Estimates, from a fitted model

Columns: ML-estimated atomic volume [Å³]; ML-estimated enthalpy of formation [eV atom⁻¹]
Li6Si2W6O25, 11.77 -2.45
EuCoO3 (europium cobalt oxide), 10.76 -2.42
TiCsH2S2O9, 13.65 -1.89
Rb2NaVO4 (rubidium sodium vanadium oxide), 17.67 -2.34
CeLuTe8Mo6, 24.4 -0.62
CsBH12C4, 10.83 -0.26
Rb2NaBi7, 34.9 -0.31
Sr7.307Ba0.7Ge2.043Bi7.949Se24, 28.6 -1.06